Surrogate-model predictions

wurtzite GaN, nearest-neighbour pair of K on the Ga sublattice and one In atom in place of a host Ga atom / ML-predicted HSE06 / stabilization energy of the pair in In_Ga(0) + K_Ga(0) → In_Ga–K_Ga(0): 0.07 eV
w-AlN, Ga_Al-Sr_Al complex / ML-predicted HSE06 / binding energy (positive if they attract) (Ga_Al(0) + Sr_Al(0) → Ga_Al–Sr_Al(0)): 0.07 eV
cubic In2O3, Ge_In substitutional defect with the Co interstitial as its nearest neighbour / surrogate HSE06 (remark: shallow levels aren't counted) / transition level above valence band (+3/+2): 1.63 eV
α-Al2O3, nearest-neighbor pair of an iron interstitial and lithium substituting for aluminum / ML-predicted HSE06 / binding energy with the Fermi level at mid-gap: 1.63 eV
2H-WSe2 (P63/mmc), complex of Ag replacing a W atom and Te substituting for Se / surrogate HSE06 (remark: shallow levels aren't counted) / thermodynamic charge transition level (+1/0) from the valence band: 0.05 eV
monoclinic Ga2O3, one Be atom in place of a host Ga atom with the O interstitial as its nearest neighbour / ML-HSE06 (remark: shallow levels aren't counted) / +1/0 thermodynamic level below the CBM: 3.16 eV
diamond (C), Cl on C's site next to P on C's site / ML-HSE06 / charge-neutral pair binding energy: 2.14 eV
anatase TiO2, interstitial Co atoms, q = +2 / ML-estimated r2SCAN / migration enthalpy: 0.74 eV
HfZrO4 (Pc), Fe on Zr's site next to Y on Hf's site, an ordered alloy / surrogate HSE06 / complex binding energy, Fe_Zr(+1) + Y_Hf(+1) → Fe_Zr–Y_Hf(+2): 0.29 eV
CaF2 (Fm-3m), -2 state of the Ni_Ca-V_Ca pair, fluorite-type / ML-predicted r2SCAN / migration enthalpy: 1.84 eV
crystalline InGaZnO4, with Ga and Zn ordered in rows, P_Ga-Zn_Ga complex / estimated HSE06 / binding energy (positive if they attract) (P_Ga(+2) + Zn_Ga(-1) → P_Ga–Zn_Ga(+1)): 0.92 eV
germanium, substitutional vanadium paired with a N interstitial defect / estimated HSE06 / complex binding energy (Fermi level at the valence band maximum, energy cost of separating the pair): 0.6 eV